Sc3MnAlInN2 (P-6m2, no. 187) by ML-r²SCAN -> shear modulus 83 GPa
Ti2PS2 (P63/mmc) by ML-r²SCAN -> shear modulus 27.4 GPa
Li3LaN2 (Ia-3) by ML-PBEsol -> shear modulus 36.6 GPa
LiAl(NH2)4 (P21/c) by ML-r2SCAN+rVV10 -> shear modulus 8.9 GPa
La3Zr2MnSi6 (Cmc21, no. 36) by ML-r²SCAN -> shear modulus 61 GPa
Ca9Sn3Si4O16I8 (P1) by ML-r2SCAN+rVV10 -> shear modulus 17.9 GPa
Rb3NaIrO4 (C2/c) by ML-r²SCAN -> shear modulus 16.3 GPa
BiGa2AlO6 (C2/c, no. 15) by ML-r²SCAN -> shear modulus 50 GPa
Mg2Si5O12 (C222, no. 21) by ML-r²SCAN -> shear modulus 35.2 GPa
Nb6CoGa2 (P-62m, no. 189) by ML-r²SCAN -> shear modulus 86 GPa
Y6Si2O3S (C2/m, no. 12) by ML-r²SCAN -> shear modulus 59 GPa
Si9Se5S10 (Pmmn, no. 59) by ML-r²SCAN -> shear modulus 8.7 GPa
Ba3Hf2Se7 (I4/mmm, no. 139) by ML-r²SCAN -> shear modulus 28.8 GPa
TiVOsN6 (P-6m2, no. 187) by ML-r²SCAN -> shear modulus 163 GPa
La2Au4Ge3Zn (P-4m2, no. 115) by ML-r²SCAN -> shear modulus 36.4 GPa
Li3V3Cu4NiO14 (R3, no. 146) by ML-r2SCAN+U -> shear modulus 43.6 GPa
Ni9GaGe2 (Immm) by ML-r²SCAN -> shear modulus 92 GPa
GdCr4Al8 (I4/mmm, no. 139) by ML-r²SCAN -> shear modulus 85 GPa
W18Se35S (P3m1, no. 156) by ML-r2SCAN+rVV10 -> shear modulus 36.8 GPa
Y4RhTe3 (I4/mmm) by ML-r²SCAN -> shear modulus 30.5 GPa
Fe2CoMg (P4/mmm, no. 123) by ML-r²SCAN -> shear modulus 65 GPa
Pr6WN6F6 (R-3, no. 148) by ML-r²SCAN -> shear modulus 56 GPa
TbGeN (P42/mcm, no. 132) by ML-r²SCAN -> shear modulus 51 GPa
Cu2SiS4 (I-4) by ML-r2SCAN+rVV10 -> shear modulus 20.4 GPa